Within ML-r2SCAN meta-GGA, melt-quenched amorphous boron-tellurium-selenium (33 at.% B, 19 at.% Te and 48 at.% Se) (remark: a learned potential made the glass) is found to have a total dielectric constant (electronic + ionic) of 9.4.

amorphous iron-nickel-niobium (64 at.% Fe, 29 at.% Ni and 7 at.% Nb) was studied in ML-r2SCAN meta-GGA (remark: a learned potential made the glass), where its ρ equals 8.14 g cm⁻³.

Within ML-r2SCAN meta-GGA, the Y₃₆WMo₅O₇₂ (001) surface (space group P-1, No. 2) is found to have a surface formation energy of 1.08 J m-2.

Within ML-r2SCAN+rVV10 with HSE06 band edges, the Ni (111)–1L MoTe₂ interface (remark: this method failed a lab check) is found to have an n-SBH of 0.71 eV.

The Sb_Sn–Sn_Sb double antisite in Ba₅Sb₅Sn (space group P-6m2, No. 187) (charge: 0) was studied in ML-r2SCAN meta-GGA, where its site-exchange energy for two neighboring atoms equals 0.96 eV.

Within ML-r2SCAN meta-GGA, Fe₃Co₈Si₃As₈ (space group Pmma, No. 51) is found to have a formation energy per atom of -0.18 eV atom⁻¹.

Ge(SH)2S (space group Imm2) (at 300 K) was studied in ML-r2SCAN meta-GGA, where its isotopically pure κ_ph equals 5.7 W/m·K.

Within ML-r2SCAN+rVV10, the GePb₇O₁₆ (001) surface (space group P2₁, No. 4) is found to have a surface formation energy of 0.94 J m-2.

4H-SiC covered by a-P₀.₆Mg₀.₄O₁.₉ was studied in ML-r2SCAN with hybrid band edges (remark: a learned potential made the glass; this method failed a lab check), where its conduction band lineup (P₀.₆Mg₀.₄O₁.₉ measured from 4H-SiC) equals 3.59 eV.

Within ML-r2SCAN meta-GGA, Si3FeSn (space group P21/m) is found to have an estimated bandgap energy of 0.00 eV.

the Li₃ErCl₆ (010) surface (space group P2₁/c, No. 14) was studied in ML-r2SCAN+rVV10, where its surface formation energy equals 0.33 J m-2.

amorphous C78Sr15Hf7 oxide was studied in ML-r2SCAN+rVV10 (remark: a learned potential made the glass), where its ρ equals 3.66 g cm⁻³.

Within ML-r2SCANh, Ho₂HgO₄ (space group Fd-3m, No. 227) (remark: without LO-TO splitting) is found to have a highest optical phonon frequency at Γ of 584 cm^-1.

Within ML-r2SCAN meta-GGA, crystalline AlN on a-HfSiO₄, with 4.5 interfacial O atoms per nm² (remark: a learned potential made the glass) is found to have an unrelaxed work of separation of 2.89 J m-2.

The (11-3) surface of KCuFe2S4 (space group Cc) was studied in ML-r2SCAN+rVV10, where its surface formation energy equals 0.50 J m-2.

a Bi₄Se₃ (0001) [R-3m] contact to B₆As (10-11) [R-3m] was studied in ML-r2SCAN+rVV10 with HSE06 band edges (remark: this method failed a lab check), where its n-SBH equals 1.54 eV.